Calculated results with some random noise added

At the approximate HSE06 level, the S_N-V_N pair in wurtzite AlN in P63mc shows a thermodynamic charge transition level (0/-1) from the valence band of 4.92 eV.